Surrogate-model predictions for known or invented materials (not first-principles results):

When a single iridium impurity atom in bct indium metal is calculated with ML-r2SCAN, the solution enthalpy referenced to the pure solute element is 0.8 eV.